Approximate values from a learned model (not simulated directly).

(111) Zr3MoN5 surface in P-1
functional: ML-RPBE
N adsorption energy (RPBE): 0.37 eV